Rough figures, taken from calculations and perturbed at random.

If you need the complex binding energy for Al_Si[−] + v_N[0] ⇌ (Al_Si-v_N)[−] (isolated defects minus complex) for the (v_N + Al_Si) complex in sinoite (disilicon dinitride oxide) (remark: Al_Si–v_N can rearrange into a lower defect; v_N(0) can rearrange into a lower defect; v_N can rearrange into a lower defect), approximate PBE0 gives about 0.83 eV.
The relative energy of the most stable configuration found at 3.68 Å separation (q = +2, closest pair set to zero) obtained with approximate r2SCAN for the (Si_Sc + F_O) complex in cubic scandia (No. 206) is 0.7 eV.
Estimated metastable charge-state transition level (7+/6+) under the CBM for C on O's site next to F on O's site in monoclinic ZrO2 (P21/c) (remark: C_O–F_O(+7) may not be converged) (approximate HSE06): about 1.7 eV.
We report the approximate HSE06+SOC valence-band offset (AlAs0.0625Sb0.9375 minus In0.125Ga0.875Sb) for AlAs0.0625Sb0.9375/In0.125Ga0.875Sb on GaSb(001) as -0.53 eV.
If approximate r2SCAN+rVV10 with HSE06 band edges is used for orthorhombic Si2N2O(110) with an orthorhombic Ca2Sn(100) overlayer, the resulting valence-band offset (Ca2Sn minus Si2N2O) is 3.9 eV.
For the (v_S + Ta_Mo) complex in 2H-molybdenum disulphide, we find the approximate r2SCAN relative energy of the most stable configuration found at 3.98 Å separation (q = -1, closest pair set to zero) to be about -0.1 eV.
In the approximate r2SCAN description of vanadium migration by the interstitial mechanism in GeO2 (P3121, α-quartz, charge +2, unpaired electrons: 3), the upper-bound migration barrier for 3D percolation is about 1.70 eV.
For the Ga0.4375In0.5625P–GaAs heterointerface, strained to GaAs (110), the approximate HSE06+SOC conduction-band offset (GaAs minus In0.5625Ga0.4375P) is about -0.19 eV.
Using approximate HSE06, we find that the complex binding energy for neutral defects (isolated defects minus complex) for Al on Hf's site next to Ba on Hf's site in monoclinic HfO2 (P21/c) (remark: the host may rearrange around Al_Hf–Ba_Hf(0); the host may rearrange around Ba_Hf(0)) is 2.0 eV.
What does approximate r2SCAN give for the E(dopant in In0.25Ga0.75N) − E(dopant in GaN) of B in place of Ga or In at the interface of In0.25Ga0.75N on GaN(0001) (2.85×10¹⁴ per cm²)? -0.57 eV.
Next is a bilayer with BiOCl on top of InSe (remark: this method failed a lab check: barrier for holes), where approximate r2SCAN+rVV10 with HSE06 band edges puts the valence-band offset (InSe minus BiOCl) at about 1.3 eV.
We report the approximate r2SCAN solute-vacancy binding energy (positive = attractive) for v_Ir-mediated Ag_Ir diffusion in fcc iridium as about 0.17 eV.
For cation-ordered rock-salt Li3NbO4(110) with a cubic FeSi(110) overlayer, approximate r2SCAN+rVV10 with HSE06 band edges gives the conduction-band offset (FeSi minus Li3NbO4) as -0.74 eV.
